Surrogate-model predictions

According to ML-estimated DFT-HSE06, an interstitial Fe atom adjacent to an interstitial vanadium atom in monoclinic hafnium oxide (P2₁/c) has a binding energy Eb for neutral pair from neutral constituents (energy cost of separating the pair) of 0.57 eV.
According to ML-estimated DFT-HSE06, O on N's site next to interstitial Be in BN (F-43m) (remark: shallow levels aren't counted) has a (+1/0) level's depth below the conduction band minimum of 0.61 eV.
According to ML-estimated DFT-r2SCAN, vacancy-assisted diffusion of substitutional As on S sites in zinc-blende ZnS (F-43m) (q=+1) has a migration barrier of 1.85 eV.
At the surrogate DFT-r2SCAN level, vacancy-assisted diffusion of substitutional O on Ti sites in rock-salt titanium nitride (Fm-3m) shows a migration barrier of 4.1 eV.